Estimates, from a fitted model

Table. ML-estimated thermal conductivity [W/(cm K)].
K2PrNb2P3O15, 0.0172
LiY0.99Er0.01F4, 0.056
Fe67.45Sb3.55Si29, 0.094
AgNbS4, 0.0135
InRhSb, 0.197
Ba0.6Sr0.4Fe1.79S3, 0.0143
Ca3Zn2As2H4CO14, 0.0137
AlMo2.8W1.2Se8 (F-43m), 0.0296
HfNO, 0.082
InFeF6, 0.0412
Mn3Mg2Ge4, 0.0359
Ag2Ge4O9, 0.0353
Ba2Zn4Ge3As8, 0.0158
Sm3Sc5O12, 0.0343
Ag3BS2.34O0.66, 0.00447
Ba0.7Ca0.3F2, 0.0269
CoSi2O5, 0.0452
ScRhAs, 0.076
Sm3Fe5O12, 0.0481
K3Sc3As4, 0.0285
SiS, 0.103
Si2Pt, 0.301
NaRbI2, 0.0095
Ru0.04C0.96, 1.35